Neural-network predictions for known or invented materials

ML-r²SCAN predicts that Mn4Co2Ni2Pd11Rh (space group Cm) has a formation enthalpy of -0.2 eV/atom.
ML-r²SCAN+rVV10 predicts that Fr2CsCuBr6 (space group Fm-3m) has a formation enthalpy of -1.3 eV/atom.
ML-r²SCAN+rVV10 gives In3NbS6 (space group I-4m2) a formation enthalpy of -0.8 eV/atom.
ML-r²SCAN predicts that Ca3RhGa3 (space group Imm2) has a formation enthalpy of -0.6 eV/atom.
ML-r²SCAN gives Hf8Si5P4S (space group Cmcm) a formation enthalpy of -1.1 eV/atom.
ML-r²SCAN predicts that Y7AlSbO13 (space group Amm2) has a formation enthalpy of -3.5 eV/atom.
ML-HSE06+D3 predicts that ordered Mo0.125W0.875Se2 (space group R3) has a formation enthalpy of -0.6 eV/atom.
ML-r²SCAN+rVV10 gives C12H11NO3 (space group P-1) a formation enthalpy of -0.2 eV/atom.
ML-HSE predicts that MnBi6Pt2O13 (space group Cmmm) has a formation enthalpy of -1.1 eV/atom.
ML-HSE predicts that Al5Sb3Se3 (space group Pmm2) has a formation enthalpy of -0.5 eV/atom.
ML-r²SCAN predicts that Sr2Rh4Zn3Ho (space group P-4m2) has a formation enthalpy of -0.5 eV/atom.
ML-r²SCAN predicts that V4SiMo3C3N (space group R-3) has a formation enthalpy of -0.5 eV/atom.
ML-r²SCAN predicts that Ba3InO2 (space group P63/mmc) has a formation enthalpy of -2.0 eV/atom.
ML-r²SCAN gives NbSbO5 (space group C2/c) a formation enthalpy of -2.2 eV/atom.
ML-r²SCAN gives Y3CuSnS7 (space group Pmn2_1) a formation enthalpy of -1.6 eV/atom.
ML-r²SCAN predicts that Mg2InRh (space group Cmcm) has a formation enthalpy of -0.4 eV/atom.